Approximate values from a learned model (not simulated directly):

Calculations on a Mo_i center in MoO4Sr in P2/c with ML-r2SCAN with HSE06 band edges (remark: further charges may be stable) yield a transition level above valence band (+1/0) of 3.5 eV.
With ML-DFT (r2SCAN), we obtain for the interchange of one La atom and one Nb atom in La7N8Nb in Fm-3m (charge: 0) an energy to exchange two nearby atoms of 0.0 eV.
Calculations on P4_2/mnm IrO2(100) grown on Pnma Sb2S3(100) with ML-r2SCAN+rVV10 (remark: this method failed a lab check) yield a work of separation of 1.3 J/m².
Calculations on Sr(001) on HfSi2(111) (C49 structure) with ML-r2SCAN+rVV10 (remark: this method failed a lab check) yield a work of separation of 1.6 J/m².
Calculations on an isolated Zr impurity in A15 W with ML-DFT (r2SCAN) yield a heat of solution from its element of 0.5 eV.
Calculations on Pa-3 ZnSe2(100) grown on Fm-3m PbTe(100) with ML-r2SCAN+rVV10 (remark: this method failed a lab check) yield a work of separation of 0.4 J/m².
With ML-DFT (r2SCAN), we obtain for Au2Ba4Sr(141) surface in Ima2 a surface energy of 0.4 J/m2.
Calculations on a-As0.15P0.06Se0.79 with ML-r2SCAN+rVV10 (remark: a learned potential made the glass) yield a density of 4.2 g/cm³.
With ML-r2SCAN+U and HSE06, we obtain for Al8CoMn3O36Si10 in P-1 an electronic permittivity of 2.8.
Calculations on Fe3Ge on AlGaAs2(001) with ML-DFT (r2SCAN) yield an interface energy of 2.1 J/m².
With ML-r2SCANh, we obtain for Ba35Mg5P29 in P-1 an estimated band gap of 0.4 eV.
With ML-r2SCAN+rVV10, we obtain for CaTm2S4 in Pnma a mean lattice thermal conductivity with one isotope of each element at 300 K by the Boltzmann equation in r2SCAN of 3 W/(m K).
With ML-r2SCAN+rVV10, we obtain for amorphous S65B30Zr5 oxide (remark: a learned potential made the glass) a density of 2.8 g/cm³.
Calculations on AsCdCs in P4/nmm with ML-HSE06+D3 yield an estimated band gap of 0.8 eV.
With ML-DFT (r2SCAN), we obtain for Sc5Ti2Al13 in P4/mmm a bulk modulus of 93 GPa.
Calculations on H10K4Mg3 in Cmce with ML-hybrid DFT (HSE06) yield an electronic permittivity of 3.0.
With ML-r2SCAN+rVV10, we obtain for P63/mmc AlTi4N3(0001) on F-43m ZnTe(100), fit 2 (remark: this method failed a lab check) a work of separation of 2.4 J/m².
Calculations on Na3LaO4(OH)2·6H2O in C2/c with ML-r2SCAN and r2SCAN+rVV10 yield an electronic permittivity of 2.4.
With ML-r2SCAN+rVV10, we obtain for BeBiCl18CsRb2 in P3 a hole mass of 19 m_e.
Calculations on the (10-1) surface of CsBaSiO3(OH) in P21 with ML-DFT (r2SCAN) yield an ionization potential of 4.2 eV.
With ML-r2SCAN+rVV10 with HSE06 band edges, we obtain for a La_Sr center in Bi2Mg2Sr in P-3m1 (remark: further charges may be stable) a transition level above valence band (+1/0) of 1.1 eV.
Calculations on a Si_Al center in Ag2AlGaS4 in I-4 with ML-hybrid DFT (HSE06) (remark: further charges may be stable) yield a transition level above valence band (+1/0) of 2.7 eV.
Calculations on the (010) surface of YCoFeO5 in P21 (from the bulk band edges) with ML-hybrid DFT (HSE06) yield an ionization potential of 7.3 eV.
Calculations on Al4Li5 in P6_3/mcm with ML-r2SCAN, quasi-harmonic to first order yield a mean linear thermal expansion at 300 K by r2SCAN of 24 10⁻⁶/K.